Estimates, from a fitted model

Columns: ML-estimated highest zone-center phonon frequency [THz]; ML-estimated temperature of fusion [K]; ML-estimated mean atomic volume [Å^3]; ML-estimated bulk modulus B [gigapascals]; ML-estimated formation enthalpy [eV/atom]
C2ClO | 60.0 440 16.3 8 -0.21
Co2VCaAsO8 | 28.2 1400 12.3 90 -2.06
CH4IO4 | 114 440 12.2 15 -0.89
Ge0.7Sn0.3S2 | 12.8 1000 25 19 -0.46
InAs0.23P0.77 | 9.70 1300 26 65 -0.35
Cl6Cs4Eu | 5.60 990 39 16 -2.38
SrGa2Si2H6O11 | 74.8 1100 10.0 72 -2.17
Ni4O3 | 16.5 1700 9.8 180 -1.01
Co2HgSe4 | 8.32 1100 19.6 79 -0.35
K3NaCr2S8 | 15.5 830 26 18 -0.98
Ga7NdSb8 | 7.05 930 28 62 -0.32
Tl2ZnS4 | 11.2 850 24 32 -0.43
ReNa2H9 | 59.9 580 9.9 21 -0.18
La(CuTe)3 | 5.57 1400 24 54 -0.71
NiRb4Sb2Br12 | 6.75 820 34 16 -1.24
PdS1.52Se0.48 | 13.1 960 19.6 41 -0.27
Ti5N2 | 18.6 2200 13.2 180 -1.19
NdSbIr | 5.69 1900 22 120 -0.95
WMnI5 | 6.69 810 36 15 -0.39
V2SrK2O7 | 28.3 1200 16.5 37 -2.63
BeSiAs2 | 16.6 1700 18.7 90 -0.29
In5Si3N | 15.1 740 22 66 0.04
CaK2As2S7 | 13.5 800 26 21 -0.89
Ag3Co3BrF14 | 17.3 780 14.1 46 -1.71
VRb3O8 | 26.9 820 16.3 31 -1.43
MoCe2NaO6 | 21.5 1800 13.3 100 -3.00
Ca1.03Mn0.84Mg0.115Al0.0012Fe0.0138C2O6 | 43.5 1300 11.0 100 -2.20
Sr4LiSb3O12 | 24.2 1900 12.8 130 -2.51
CdPdSe2 | 6.35 1100 22 56 -0.46
LiGe2O4 | 25.8 1400 11.1 90 -2.08
OGaFe2 | 13.4 1500 11.5 140 -0.81
B4Ni3TeO12 | 38.2 1500 9.4 160 -1.95